Estimated by a model fitted to DFT

When the (Al$_{\mathrm{In}}$ + Mo$_{\mathrm{In}}$) complex in bixbyite indium oxide is calculated with estimated HSE06, the binding energy of the complex (energy cost of separating the pair) for Al$_{\mathrm{In}}$ (q = 0) + Mo$_{\mathrm{In}}$ (q = +3) ⇌ (Al$_{\mathrm{In}}$-Mo$_{\mathrm{In}}$) (q = +3) is 0.2 eV.

When the (B$_{\mathrm{Ga}}$ + In$_{\mathrm{Ga}}$) complex in monoclinic gallium oxide is calculated with ML-estimated HSE06, the binding energy of the complex (energy cost of separating the pair) for B$_{\mathrm{Ga}}$ (q = +1) + In$_{\mathrm{Ga}}$ (q = 0) ⇌ (B$_{\mathrm{Ga}}$-In$_{\mathrm{Ga}}$) (q = +1) is 0.16 eV.

When the (Te$_{\mathrm{O}}$ + Zr$_{\mathrm{Al}}$) complex in alpha-alumina is calculated with ML-HSE06, the binding energy of the complex (energy cost of separating the pair) for Te$_{\mathrm{O}}$ (q = 0) + Zr$_{\mathrm{Al}}$ (q = 0) ⇌ (Te$_{\mathrm{O}}$-Zr$_{\mathrm{Al}}$) (q = 0) is 0.56 eV.

When the (C$_{\mathrm{N}}$ + Se$_{\mathrm{N}}$) complex in aluminum nitride (AlN) is calculated with ML-HSE06, the binding energy of the complex (energy cost of separating the pair) for Fermi energy at the conduction band edge is 0.38 eV.

When the (Ba$_{\mathrm{La}}$ + H$_{\mathrm{i}}$) complex in rhombohedral perovskite lanthanum aluminate is calculated with estimated HSE06, the binding energy of the complex (energy cost of separating the pair) for Ba$_{\mathrm{La}}$ (q = +1) + H$_{\mathrm{i}}$ (q = +1) ⇌ (Ba$_{\mathrm{La}}$-H$_{\mathrm{i}}$) (q = +2) is 0.04 eV.

When the (Ca$_{\mathrm{Zr}}$ + Zr$_{\mathrm{i}}$) complex in monoclinic zirconia (#14) is calculated with ML-predicted HSE06 (remark: shallow levels aren't counted), the (2-/-) double acceptor level below the conduction band is 0.28 eV.

We ran ML-predicted HSE06 on the (F$_{\mathrm{S}}$ + Sr$_{\mathrm{W}}$) complex in 2H-tungsten disulfide (remark: shallow levels aren't counted) and found that its (0/+) donor level above the valence band is 0.04 eV.

When the (Cu$_{\mathrm{Ge}}$ + Ni$_{\mathrm{Ge}}$) complex in tetragonal germanium dioxide is calculated with ML-predicted HSE06, the binding energy of the complex (energy cost of separating the pair) for Cu$_{\mathrm{Ge}}$ (q = 0) + Ni$_{\mathrm{Ge}}$ (q = 0) ⇌ (Cu$_{\mathrm{Ge}}$-Ni$_{\mathrm{Ge}}$) (q = 0) is 0.76 eV.

When the (K$_{\mathrm{i}}$ + O$_{\mathrm{i}}$) complex in germanium (Ge) is calculated with ML-predicted HSE06, the binding energy of the complex (energy cost of separating the pair) for K$_{\mathrm{i}}$ (q = +1) + O$_{\mathrm{i}}$ (q = 0) ⇌ (K$_{\mathrm{i}}$-O$_{\mathrm{i}}$) (q = +1) is 0.39 eV.

When diffusion of the F$_{\mathrm{Mo}}$-Vac$_{\mathrm{Mo}}$ complex in molybdenum (Mo) is calculated with ML-r²SCAN, the migration barrier is 1.16 eV.

When the (Sr$_{\mathrm{Si}}$ + O$_{\mathrm{i}}$) complex in quartz (silica) (#154) is calculated with estimated HSE06 (remark: shallow levels aren't counted), the (-/0) acceptor level above the valence band is 2.73 eV.

When the (S$_{\mathrm{N}}$ + Cr$_{\mathrm{i}}$) complex in disilicon dinitride oxide (Si$_{2}$N$_{2}$O) (#36) is calculated with estimated HSE06, the binding energy of the complex (energy cost of separating the pair) for S$_{\mathrm{N}}$ (q = +1) + Cr$_{\mathrm{i}}$ (q = 0) ⇌ (S$_{\mathrm{N}}$-Cr$_{\mathrm{i}}$) (q = +1) is 0.43 eV.

We ran estimated HSE06 on the (Sn$_{\mathrm{Hf}}$ + N$_{\mathrm{i}}$) complex in monoclinic hafnium oxide and found that its binding energy of the complex (energy cost of separating the pair) for neutral defects is 0.17 eV.

We ran ML-estimated HSE06 on the (Ti$_{\mathrm{Zn}}$ + Cl$_{\mathrm{i}}$) complex in cubic zinc sulfide and found that its binding energy of the complex (energy cost of separating the pair) for Ti$_{\mathrm{Zn}}$ (q = +2) + Cl$_{\mathrm{i}}$ (q = 0) ⇌ (Ti$_{\mathrm{Zn}}$-Cl$_{\mathrm{i}}$) (q = +2) is 0.32 eV.

We ran estimated HSE06 on Zn on Y's site next to interstitial Cu in cubic Y2O3 (Ia-3) and found that its binding energy of the complex (energy cost of separating the pair) for neutral defects is 4.92 eV.

We ran ML-HSE06 on the (Vac$_{\mathrm{As}}$ + Fe$_{\mathrm{i}}$) complex in gallium arsenide (GaAs) and found that its binding energy of the complex (energy cost of separating the pair) for Vac$_{\mathrm{As}}$ (q = +1) + Fe$_{\mathrm{i}}$ (q = 0) ⇌ (Vac$_{\mathrm{As}}$-Fe$_{\mathrm{i}}$) (q = +1) is 1.17 eV.

We ran estimated HSE06 on the (Lu$_{\mathrm{C}}$ + O$_{\mathrm{i}}$) complex in 4H-silicon carbide (remark: shallow levels aren't counted) and found that its (-/0) acceptor level above the valence band is 2.24 eV.

When the (Cl$_{\mathrm{i}}$ + Cr$_{\mathrm{i}}$) complex in wurtzite beryllium oxide is calculated with ML-estimated HSE06 (remark: shallow levels aren't counted), the (3+/4+) transition level above the valence band is 1.09 eV.

When the complex formed by a substitutional silver atom and vanadium in an interstitial position in silicon (Si) is calculated with ML-HSE06, the binding energy of the complex (energy cost of separating the pair) for Ag$_{\mathrm{Si}}$ (q = 0) + vanadium$_{\mathrm{i}}$ (q = +2) ⇌ (Ag$_{\mathrm{Si}}$-vanadium$_{\mathrm{i}}$) (q = +2) is 1.06 eV.

When the (Cl$_{\mathrm{O}}$ + Ge$_{\mathrm{La}}$) complex in A-lanthanum oxide is calculated with ML-HSE06, the binding energy of the complex (energy cost of separating the pair) for neutral defects is 3.18 eV.

When the (Sc$_{\mathrm{Ge}}$ + H$_{\mathrm{i}}$) complex in zinc-blende Si$_{0.5}$Ge$_{0.5}$ (atomically ordered alloy) is calculated with ML-HSE06, the binding energy of the complex (energy cost of separating the pair) for neutral defects is 1.7 eV.

We ran estimated HSE06 on the (Ge$_{\mathrm{Si}}$ + P$_{\mathrm{Si}}$) complex in beta-silicon nitride and found that its binding energy of the complex (energy cost of separating the pair) for neutral defects is 0.17 eV.

We ran estimated HSE06 on the (Be$_{\mathrm{Ga}}$ + N$_{\mathrm{P}}$) complex in gallium phosphide (GaP) and found that its binding energy of the complex (energy cost of separating the pair) for neutral defects is 0.06 eV.

When the (Cl$_{\mathrm{C}}$ + H$_{\mathrm{i}}$) complex in cubic diamond (carbon) is calculated with surrogate HSE06, the binding energy of the complex (energy cost of separating the pair) for neutral defects is 3.66 eV.

We ran ML-predicted HSE06 on the (Mn$_{\mathrm{Mg}}$ + Co$_{\mathrm{i}}$) complex in magnesium oxide (MgO) and found that its binding energy of the complex (energy cost of separating the pair) for Fermi energy at the valence band edge is -2.37 eV.

We ran ML-estimated r²SCAN on diffusion of the Se$_{\mathrm{O}}$-Vac$_{\mathrm{O}}$ complex in anatase titanium dioxide (#141) (2+ charge state) and found that its migration barrier is 2.14 eV.

When Cu on Zn's site next to I on O's site in wurtzite ZnO (P63mc) is calculated with ML-predicted HSE06, the binding energy of the complex (energy cost of separating the pair) for Cu$_{\mathrm{Zn}}$ (q = 0) + I$_{\mathrm{O}}$ (q = +1) + e⁻ ⇌ (Cu$_{\mathrm{Zn}}$-I$_{\mathrm{O}}$) (q = 0) is 0.96 eV.

When interstitial tantalum (Ta$_{\mathrm{i}}$) diffusion in fluorite-type calcium fluoride (#225) (5+ charge state) is calculated with surrogate r²SCAN, the migration barrier is 3.21 eV.

When Sr on Ga's site next to interstitial N in wurtzite GaN (P63mc) is calculated with ML-estimated HSE06 (remark: shallow levels aren't counted), the (2-/-) double acceptor level above the valence band is 3.17 eV.

We ran ML-HSE06 on the (Cl$_{\mathrm{O}}$ + Vac$_{\mathrm{Hf}}$) complex in hafnium silicate (HfSiO$_{4}$) (#141) (remark: shallow levels aren't counted) and found that its (+/2+) double donor level above the valence band is 0.73 eV.

When the complex formed by fluorine on the oxygen site and vanadium in an interstitial position in romarchite (tin monoxide) is calculated with surrogate HSE06 (remark: shallow levels aren't counted), the (2+/3+) triple donor level above the valence band is 0.25 eV.

When the (In$_{\mathrm{B}}$ + Mg$_{\mathrm{B}}$) complex in h-boron nitride is calculated with ML-estimated HSE06 (remark: shallow levels aren't counted), the (0/+) donor level above the valence band is 1.39 eV.